Estimated by a model fitted to DFT

Ta3AlC2(0001)/ZrNi3(10-10) stack by ML-predicted r2SCAN+rVV10 => work of separation 5.3 J/m²
Mo3Ga(110)/BaSe3(001) stack by ML-predicted r2SCAN+rVV10 (remark: this method failed a lab check: work of separation) => work of separation 3 J/m²
Li(110)–PbWO4(101) (scheelite structure) interface by ML-predicted r2SCAN+rVV10 (remark: this method failed a lab check: a work of adhesion's change between two substrates) => work of separation 1.3 J/m²
Ti6O(0001)/Ni2In3(0001) stack by ML-predicted r2SCAN+rVV10 => work of separation 3.1 J/m²
R-3m LiPb(01-12) on Ibam Ba2ZnAs2(010) by ML-predicted r2SCAN+rVV10 (remark: this method failed a lab check: work of separation) => work of separation 0.7 J/m²
ErSb(100)/Cs2HgO2(101) stack by ML-predicted r2SCAN+rVV10 (remark: this method failed a lab check: work of separation) => work of separation 0.4 J/m²
Mo3Ga(100)/MoB(001) stack by ML-predicted r2SCAN+rVV10 => work of separation 4.7 J/m²
P21/m TaSe3(10-1) on Immm LiC(011) by ML-predicted r2SCAN+rVV10 (remark: this method failed a lab check: work of separation) => work of separation 0.3 J/m²